Surrogate-model predictions

At the ML-estimated r2SCAN level, vacancy-mediated N diffusion in SiC [P63mc] (4H, on Si's site, paired with a vacancy of Si, charge 0) shows a hopping barrier for long-range diffusion of 5.97 eV.
According to ML-predicted HSE06, Ga interstitial, q = +1 in rutile GeO2 has a migration barrier of 0.72 eV.
At the ML-r2SCAN level, interstitial Y atoms carrying total charge +3 in CaF2 [Fm-3m] (fluorite-type) shows an energy barrier for diffusion (excluding formation) of 2.26 eV.
According to ML-predicted HSE06, mobile interstitial Ga in charge state +3 in wurtzite BeO has a hopping barrier for long-range diffusion of 1.48 eV.
At the ML-predicted r2SCAN level, Br_int with charge +3 in α-Al2O3 shows a migration enthalpy of 2.81 eV.
According to surrogate r2SCAN, vanadium migration by the interstitial mechanism in InGaZnO4 [P2/m] (ordered crystalline, charge +3) has a migration barrier of 1.15 eV.
At the estimated r2SCAN level, Re on the Nb site paired with a Nb vacancy in Nb [Im-3m] (bcc) shows a migration barrier of 1.65 eV.
At the ML-r2SCAN level, the interstitial Al atom in charge state +1 in zinc-blende InP shows a hopping barrier for long-range diffusion of 1.27 eV.